# Approximate values from a learned model

- trigonal Hf2MgCo2Ni2O12 (space group P3): ML-r2SCAN+U and HSE06 αe 29.9 Å³ per formula unit
- monoclinic Fe(NO3)2 (space group C2/c): ML-r2SCAN+U and HSE06 αe 9.6 Å³ per formula unit
- monoclinic Sn5Sb2O12 (space group C2/m): ML-r2SCAN and HSE06 αe 37.3 Å³ per formula unit
- orthorhombic Ca4AuSb3 (space group Fdd2): ML-r2SCAN meta-GGA αe 44.8 Å³ per formula unit
- triclinic Na4PdAs2S8 (space group P-1): ML-HSE06 hybrid DFT αe 43.2 Å³ per formula unit
- orthorhombic Sr2YAlCr2O7 (space group Ima2): ML-HSE06 hybrid DFT αe 20.5 Å³ per formula unit
- trigonal CaY2Ag2O5 (space group P3m1): ML-r2SCAN meta-GGA αe 20.3 Å³ per formula unit
- monoclinic Y3VO5(OH)3 (space group P2_1/m): ML-HSE06 hybrid DFT αe 17.4 Å³ per formula unit
- Cl2GaCrO4 (space group C2221): ML-HSE06 hybrid DFT αe 14.3 Å³ per formula unit
- rhombohedral Tl2Zn(SeO3)2 (space group R-3m): ML-HSE06 hybrid DFT αe 21.4 Å³ per formula unit
- orthorhombic VF5 (space group Pnma): ML-r2SCAN and r2SCAN+rVV10 αe 6.34 Å³ per formula unit
- orthorhombic MnAsSe2H (space group Pnma): ML-HSE06 hybrid DFT αe 16.9 Å³ per formula unit
- monoclinic K7FeI2O3 (space group C2/c): ML-HSE06 hybrid DFT αe 34.0 Å³ per formula unit
- monoclinic ZnIn2Te2Se2 (space group Cm): ML-HSE06 hybrid DFT αe 34.8 Å³ per formula unit
- orthorhombic LaAuS2 (space group Pmmn): ML-HSE06 hybrid DFT αe 15.6 Å³ per formula unit
- Rb3NbSe4 (space group I-43m): ML-r2SCAN and r2SCAN+rVV10 αe 34.4 Å³ per formula unit
- α-Gd2NCl3: ML-r2SCAN and HSE06 αe 16.1 Å³ per formula unit
- triclinic Li4IrO5 (space group P-1): ML-HSE06 hybrid DFT αe 11.8 Å³ per formula unit
- tetragonal TmAgTe2 (space group I4_1md): ML-r2SCAN meta-GGA αe 20.5 Å³ per formula unit
- cubic ZnBr2 (space group Pa-3): ML-r2SCAN and r2SCAN+rVV10 αe 8.9 Å³ per formula unit
- rhombohedral Sr9Zn7O21 (space group R-3c): ML-r2SCAN+U and HSE06 αe 51.6 Å³ per formula unit
- tetragonal Mg2NiN2 (space group I4/mmm): ML-HSE06 hybrid DFT αe 8.5 Å³ per formula unit
- monoclinic Rb2SeO4 (space group P2_1/m): ML-HSE06 hybrid DFT αe 9.9 Å³ per formula unit
- trigonal Tl2PbTe2S6 (space group P-3): ML-r2SCAN and r2SCAN+rVV10 αe 54.8 Å³ per formula unit